Calculated results with some random noise added

compound & space group & case & functional & remark & result \\
\hline
beta-Ga2O3 & C2/m & complex of the Ge_Ga substitutional defect and a single Si atom replacing Ga at nearest-neighbour separation & approximate HSE06 & - & association energy for Ge_Ga(+1) + Si_Ga(+1) → Ge_Ga–Si_Ga(+2) -0.5 eV \\
monoclinic ZrO2 & - & first-neighbour pair formed by F on the O sublattice and a single H interstitial & approximate HSE06 & - & neutral complex dissociation energy 2.57 eV \\
monoclinic HfO2 & - & single Sr atom replacing Hf immediately neighbouring W on the Hf sublattice & approximate HSE06 & - & -1/-2 level, VBM-referenced 4.18 eV \\
zinc-blende SiGe & - & As substituting for Si and substitutional P on the Si site on neighbouring sites, an ordered alloy & approximate HSE06 & As_Si–P_Si can rearrange into a lower defect; P_Si(+1) can rearrange into a lower defect & pair binding energy for a Fermi level at the valence band's top -0.63 eV \\
Cu2O & Pn-3m & Cl_O-H_i pair & approximate HSE06 & the host may rearrange around Cl_O(-1); the host may rearrange around H_i(-1) & binding energy of the pair in charge state -2 1.12 eV \\
GeO2 & - & mobile interstitial Sb, q = +3, α-quartz & approximate r2SCAN & - & hopping barrier for long-range diffusion (along [0 0 1]) 0.52 eV \\
2H-MoS2 & P63/mmc & C_S substitutional defect and the W-on-Mo substitution side by side & approximate HSE06 & - & binding energy at E_F = the conduction band's bottom -0.06 eV \\
bixbyite Y2O3 & - & F on O's site next to Si on Y's site & approximate HSE06 & - & transition level above valence band (+3/+2) 0.05 eV \\